Estimates, from a fitted model

# ML-estimated lattice thermal conductivity [W/m·K]; ML-estimated melting temperature [K]
Sm₃InO₆ is 5.8 2370
Ge₀.₉₉Ti₀.₀₁₈₄Sn₀.₀₀₁₆Te (space group R3m) is 1.6 865
Pr₃InGe is 2.0 1456
BaCdSe₂ is 1.0 1383
CsDy₂Ag₂.₄Cu₀.₆Te₅ is 0.49 1248
AlMo₆S₈ is 4.8 1560
Nb₀.₈₅Mn₀.₂Co₀.₈Sb is 4.2 1617
DyAgAs₂ is 2.7 1358
La₆FeTe₂ is 1.6 1387
RhAgSe₂ is 1.6 1189
MnP₀.₂As₀.₈S₃ is 1.7 949
K2ZrSe4Pb is 0.8 1290
ScPtGa0.95B0.05 is 3.2 1710
Ca2.4Dy1.6Bi3 is 1.6 1732
Si₀.₀₀₅As₂Pd₀.₉₉₅ is 12 1162
Ti₄BaP₂ is 6.6 1874
Ca₀.₉₄Fe₄Sb₁₁.₅₈₇₂As₀.₄₈₂₈ is 1.5 1107
Pt₀.₉₈Ir₀.₀₂Sb₂ is 6.4 1479
Rh₀.₉₈Ir₀.₀₂Sb₂ (space group Pa3̄) is 6.8 1446
Ag₂Te₀.₃Se₀.₇ (space group P2₁/c) is 0.22 1142
Ti₀.₈Hf₀.₂SeS is 1.5 1360
CeCo₄Sb₁₂ (space group Im3̄) is 2.5 1220
AuLuPd is 3.4 1759
La0.8722Pr0.0178Sb12.02Fe4 is 1.5 1226
Al₄Te₃ is 2.5 1112
Al0.38CuTe2In0.62 is 3.9 1109
Ba0.874Ca0.046Fe4As12.04 is 4.0 1321
CoSeS₃ is 8 823
Yb₂ZnGe₂ is 3.3 1427
CuIn₀.₈Al₀.₂Te₂ is 3.6 1074
InAs₀.₆₅Sb₀.₃₅ is 9 972
Sr₀.₉₄Fe₄P₀.₉₆₆₄Sb₁₁.₁₁₃₆ (space group Im3̄) is 1.7 1118